Machine-learning estimates, not calculations

surrogate r2SCAN+rVV10 predicts that YRh2(100) on YAg(110) has a work of separation of 3.19 J/m².
surrogate r2SCAN+rVV10 gives P-6m2 TaN(10-11) on P-3m1 MgBr2(0001) (remark: this method failed a lab check: work of separation) a work of separation of 0.45 J/m².
surrogate r2SCAN+rVV10 gives Hf(0001) on Ni2B(211) a work of separation of 5.1 J/m².
surrogate r2SCAN+rVV10 gives NdGa2(0001) on Pd4Se(001) a work of separation of 3.85 J/m².
surrogate r2SCAN+rVV10 predicts that Cr3C(010) on NaRhO2(0001) (remark: this method failed a lab check: work of separation) has a work of separation of 1.08 J/m².
surrogate r2SCAN+rVV10 gives the Zr(0001)/polar orthorhombic hafnia-type HfO2(100) interface (remark: this method failed a lab check: a work of adhesion's change between two substrates) a work of separation of 2.49 J/m².
surrogate r2SCAN+rVV10 gives cubic La(111) on V(110) a work of separation of 2.96 J/m².
surrogate r2SCAN+rVV10 predicts that Ag2SiO3(010) on AlTaO4(010) has a work of separation of 1.36 J/m².
surrogate r2SCAN+rVV10 gives Fm-3m Rh(100) on Fdd2 PtF4(100) (remark: this method failed a lab check: work of separation) a work of separation of 1.76 J/m².
surrogate r2SCAN+rVV10 gives the Pt(001)/Mo-terminated Mo3Si(110) interface (remark: this method has passed no lab check, and failed one on pairs that react) a work of separation of 5.58 J/m².
surrogate r2SCAN+rVV10 gives NbIr(100) on LaCrO3(001) (remark: this method failed a lab check: work of separation) a work of separation of 3.32 J/m².
surrogate r2SCAN+rVV10 predicts that Na3Sb(0001) on In4Te3(010) has a work of separation of 0.34 J/m².
surrogate r2SCAN+rVV10 gives Li(100) on PtP2(100) (remark: this method failed a lab check: work of separation) a work of separation of 2.52 J/m².
surrogate r2SCAN+rVV10 predicts that Gd2BiO2(101) on LaNi2(100) has a work of separation of 2.15 J/m².
surrogate r2SCAN+rVV10 predicts that SiGe(110) on ilmenite-type CaSnO3(10-14) has a work of separation of 2.14 J/m².
surrogate r2SCAN+rVV10 gives C2/c BiVO4(11-1) on Pnnm RuSb2(010) a work of separation of 0.44 J/m².